Learned estimates of DFT results for known or invented materials

Calculations on a PtSn2/CdS(10-10) stack with ML-r2SCAN yield a γ_int of 0.72 J/m^2.
Calculations on AsCa2LaO12Te2 (I41/a) with ML-r2SCAN yield a low-frequency dielectric constant of 12.4.
With ML-r²SCAN+rVV10, we obtain for CoAl(110) on InTaO4(−111) (wolframite structure) (remark: this method failed a lab check) a work of separation of 1.60 J/m^2.
With ML-r2SCAN, we obtain for NiPt3VW (I-4) a plasma energy ħω_p of 3.21 eV.